Surrogate-model predictions

zirconium silicate (ZrSiO₄) (space group I4₁/amd), vanadium interstitial defect next to a P-on-O substitution | surrogate DFT-HSE06 | binding energy (neutral defects, positive = bound): 3.43 eV
monoclinic HfO2 (space group P21/c), Cu interstitial and the H interstitial on neighbouring sites | surrogate HSE06 | binding energy of the pair in charge state +2: 0.02 eV
diamond-cubic Ge (space group Fd-3m), O_Ge substitutional defect adjacent to one As atom in place of a host Ge atom | ML-estimated HSE06 | fixed-charge binding energy (q = +1): 1.05 eV
rock-salt MgO, substitutional Re on the Mg site next to N at an interstitial site | ML-HSE06 | binding energy of the pair in charge state -1: 0.92 eV
zinc-blende GaP (space group F-43m), Zr in place of one Ga atom next to a F_i interstitial | ML-estimated HSE06 | binding energy (positive if they attract) (Fermi level at the valence band's top): 0.17 eV
silicon, interstitial chromium beside an extra, interstitial carbon atom | ML-estimated HSE06 | pair binding energy for a Fermi level at the valence band's top: 0.99 eV
cubic Y2O3 (space group Ia-3), Ag replacing an Y atom paired with a Cl_i interstitial | ML-estimated HSE06 | binding energy (positive if they attract) (between neutral defects): 2.26 eV
HfZrO4 (space group Pc), F_O-Li_i pair, an ordered alloy | surrogate HSE06 | energy gain upon F_O(+1) + Li_i(-1) → F_O–Li_i(0): 0.5 eV
SiGe, ordered as zinc blende (the real alloy is random), Al on Si's site next to Be on Si's site | ML-estimated HSE06 | neutral-state association energy: -0.62 eV
zinc-blende InP (space group F-43m), single Cu interstitial immediately neighbouring the Si-on-In substitution | estimated HSE06 | charge-neutral pair binding energy: -0.26 eV
w-AlN, substitutional Mn on the Al site and an extra H atom between lattice sites side by side | surrogate HSE06 | binding energy for Mn_Al(-1) + H_i(-1) → Mn_Al–H_i(-2): -0.38 eV
wurtzite ZnO, complex of Cl occupying one O site and the Li_i defect at nearest-neighbour separation | estimated HSE06 | binding energy at E_F = mid-gap: -0.43 eV